Estimated by a model fitted to DFT

Cmmm BiTi8O7(010) on Pm-3m TmTl(111) was studied in ML-r2SCAN+rVV10, where its work of separation equals 1.89 J/m².
Within ML-r2SCAN+rVV10, an orthorhombic ScGe2(001)/cubic Ir(100) stack is found to have a work of separation of 4.81 J/m².
Within ML-r2SCAN+rVV10, a hexagonal NbSi2(10-10)/tetragonal MnPt(001) stack is found to have a work of separation of 3.49 J/m².
Within ML-r2SCAN+rVV10, P6/mmm HfB2(0001) on Pna21 ZnGeN2(010) (remark: this method failed a lab check: work of separation) is found to have a work of separation of 3.9 J/m².
an orthorhombic WTe2(001)/tetragonal TiGa3(101) stack was studied in ML-r2SCAN+rVV10, where its work of separation equals 0.8 J/m².
Within ML-r2SCAN+rVV10, Fm-3m TiN(100) on R-3m SrSn2As2(0001) is found to have a work of separation of 0.55 J/m².
Within ML-r2SCAN+rVV10, a tetragonal CuInS2(101)/trigonal SrZn2As2(10-11) stack is found to have a work of separation of 0.6 J/m².
the interface between Ir(111) and anti-anatase-type Mo2N(001) was studied in ML-r2SCAN+rVV10 (remark: this method has passed no lab check, and failed one on pairs that react), where its work of separation equals 4.17 J/m².
Within ML-r2SCAN+rVV10, a cubic YSb(100)/tetragonal CdZnTe2(001) [zincblende (100)] stack (remark: this method failed a lab check: work of separation) is found to have a work of separation of 0.95 J/m².
Os(0001) on ZnAl2O4(001) (spinel structure) was studied in ML-r2SCAN+rVV10 (remark: this method failed a lab check: a work of adhesion's change between two substrates), where its work of separation equals 1.08 J/m².
an orthorhombic Ru2Si(001)/cubic ZnGa2O4(111) stack was studied in ML-r2SCAN+rVV10 (remark: this method failed a lab check: work of separation), where its work of separation equals 2.46 J/m².
Pnma PtSi(011) on I4/mmm ZrH2(101) was studied in ML-r2SCAN+rVV10, where its work of separation equals 2.37 J/m².
an orthorhombic Ta5B6(010)/trigonal Ta2C(0001) stack was studied in ML-r2SCAN+rVV10, where its work of separation equals 6.4 J/m².
Within ML-r2SCAN+rVV10, a cubic CaF2(110)/cubic PbTiO3(110) stack is found to have a work of separation of 1.22 J/m².
Within ML-r2SCAN+rVV10, a cubic Ni(111)/cubic LuRh2(100) stack is found to have a work of separation of 3.53 J/m².
Within ML-r2SCAN+rVV10, a tetragonal IrO2(101)/tetragonal TiH2(101) stack is found to have a work of separation of 4.27 J/m².
a tetragonal Mo5Si3(110)/SiO2(100) [P4_12_12] stack was studied in ML-r2SCAN+rVV10 (remark: this method failed a lab check: work of separation), where its work of separation equals 2.64 J/m².
Within ML-r2SCAN+rVV10, an orthorhombic BaPd(010)/trigonal BeF2(10-11) stack (remark: this method failed a lab check: work of separation) is found to have a work of separation of 0.88 J/m².
the interface between Mo(110) and orthorhombic perovskite-type LaGaO3(100) was studied in ML-r2SCAN+rVV10 (remark: this method failed a lab check: a work of adhesion's change between two substrates), where its work of separation equals 2.49 J/m².
a hexagonal Zn(0001)/tetragonal Ta5Si3(110) stack was studied in ML-r2SCAN+rVV10, where its work of separation equals 3.39 J/m².
a trigonal IrGe4(0001)/hexagonal TaSi2(0001) stack was studied in ML-r2SCAN+rVV10, where its work of separation equals 2.97 J/m².
a tetragonal AlInAs2(001) [zincblende (100)]/cubic Mg2Sn(111) stack was studied in ML-r2SCAN+rVV10, where its work of separation equals 1 J/m².
a cubic Au(110)/orthorhombic CaAg(010) stack was studied in ML-r2SCAN+rVV10, where its work of separation equals 2.7 J/m².
Within ML-r2SCAN+rVV10, a cubic Nb3Au(100)/orthorhombic AlGaN2(100) [wurtzite (11-20)] stack (remark: this method failed a lab check: work of separation) is found to have a work of separation of 3.38 J/m².